Estimated by a model fitted to DFT

formula & space group & system & theory & remark & result \\
\hline
alpha-Al2O3 & R-3c & complex of a Fe atom occupying an Al site and Lu at an Al site & ML-predicted HSE06 & shallow levels aren't counted & transition level above valence band (+2/+1) 0.49 eV \\
monoclinic ZrO2 & - & Ba on Zr's site next to F on O's site & estimated HSE06 & shallow levels aren't counted & transition level above valence band (+2/+1) 0.51 eV \\
ferroelectric orthorhombic hafnium dioxide & - & defect pair of a Be interstitial and a vanadium interstitial & surrogate HSE06 hybrid DFT & shallow levels aren't counted & charge-state transition level (+4/+5) referenced to the VBM 2.37 eV \\
β-Ga2O3 & - & C at a site normally held by O and substitutional Fe on the Ga site on neighbouring sites & estimated HSE06 & shallow levels aren't counted & +3/0 charge-state transition energy above the VBM 2.5 eV \\
zinc-blende GaAs & F-43m & first-neighbour pair formed by interstitial Mn and substitutional B on the Ga site & estimated HSE06 & shallow levels aren't counted & transition level above valence band (+1/0) 0.86 eV \\
α-quartz SiO2 & - & K_i-Li_i complex & surrogate HSE06 & shallow levels aren't counted & +2/0 ionization level above the VBM 5.03 eV \\
bixbyite Y2O3 & - & F at an O site next to Li replacing an Y atom & ML-predicted HSE06 & shallow levels aren't counted & location of ε(+2/+1) above the valence band edge 0.55 eV \\
2H-WS2 & P63/mmc & nearest-neighbour configuration of Si occupying one W site and Sc substituting for W & ML-estimated HSE06 & shallow levels aren't counted & -2/-3 ionization level above the VBM 1.22 eV \\